Surrogate-model predictions for possibly hypothetical materials

When UO₃ (uranium trioxide) (P6₃/mcm, No. 193) is calculated with ML-HSE06 hybrid DFT, the estimated min. direct gap (incl. SOC) is 3.0 eV.
When Rb3KZn2Pb2 (Pm) is calculated with ML-HSE06 hybrid DFT, the estimated min. direct gap (incl. SOC) is 0.7 eV.
We ran ML-r2SCAN meta-GGA on KPaN2 (R-3m) and found that its estimated min. direct gap (incl. SOC) is 2.3 eV.
When CsRbRhF₆ (P3m1, No. 156) is calculated with ML-HSE06 hybrid DFT, the estimated min. direct gap (incl. SOC) is 2.4 eV.
When BaYIO₁₁ (P1̄, No. 2) is calculated with ML-r2SCAN+rVV10, the estimated min. direct gap (incl. SOC) is 2.9 eV.
We ran ML-GW (G0W0 from r2SCAN) on Ag14Ge3As2S12O4 (I-4) and found that its estimated min. direct gap (incl. SOC) is 1.6 eV.
When TlSn₅Cl₁₁ (C2/m, No. 12) is calculated with ML-r2SCAN+rVV10, the estimated min. direct gap (incl. SOC) is 3.0 eV.
We ran ML-HSE06 hybrid DFT on RaIn2Te4 (I422) and found that its estimated min. direct gap (incl. SOC) is 1.8 eV.
When NaAuF₄ (sodium tetrafluoroaurate) (Fddd, No. 70) is calculated with ML-r2SCAN meta-GGA, the estimated min. direct gap (incl. SOC) is 2.7 eV.
When NaCeSn2Cl8 (P2/m) is calculated with ML-r2SCAN+rVV10, the estimated min. direct gap (incl. SOC) is 1.3 eV.
When Bi₁₆MoW₇O₄₈ (Pmna, No. 53) is calculated with ML-r2SCAN meta-GGA, the estimated min. direct gap (incl. SOC) is 2.0 eV.
When Rb2TlScH6 (C2) is calculated with ML-r2SCAN meta-GGA, the estimated min. direct gap (incl. SOC) is 2.7 eV.
We ran ML-r2SCAN+rVV10 on HgInBr₄ (P1̄, No. 2) and found that its estimated min. direct gap (incl. SOC) is 2.5 eV.
When K₂Mg(SO₄)₂ (R3̄m, No. 166) is calculated with ML-HSE06 hybrid DFT, the estimated min. direct gap (incl. SOC) is 7.8 eV.
When Cs₃NbF₈ (P4₂/n, No. 86) is calculated with ML-r2SCAN meta-GGA, the estimated min. direct gap (incl. SOC) is 4.3 eV.
When FrNb₂(P₃O₁₀)(PO₄)₂ (P1̄, No. 2) is calculated with ML-HSE06 hybrid DFT, the estimated min. direct gap (incl. SOC) is 4.4 eV.
We ran ML-HSE06 hybrid DFT on Ni3O2Cl2 (P21/c) and found that its estimated min. direct gap (incl. SOC) is 3.9 eV.
We ran ML-r2SCAN meta-GGA on Co₄Ag₆Hg₅Ge₃Se₆S₁₄ (P1̄, No. 2) and found that its estimated min. direct gap (incl. SOC) is 0.7 eV.
We ran ML-HSE06 hybrid DFT on KLa₃O₄Br₂ (R3̄m, No. 166) and found that its estimated min. direct gap (incl. SOC) is 5.1 eV.
We ran ML-HSE06 hybrid DFT on C₁₃Cl₁₂F₃INa₂ (P1̄, No. 2) and found that its estimated min. direct gap (incl. SOC) is 4.4 eV.
We ran ML-HSE06 hybrid DFT on SnAl₂Te₂As₂ (C2, No. 5) and found that its estimated min. direct gap (incl. SOC) is 1.1 eV.
When NaSbO₃ (sodium antimonate) (R3̄, No. 148) is calculated with ML-HSE06 hybrid DFT, the estimated min. direct gap (incl. SOC) is 4.8 eV.
When Lu2SrTe4 (P21/m) is calculated with ML-HSE06 hybrid DFT, the estimated min. direct gap (incl. SOC) is 1.0 eV.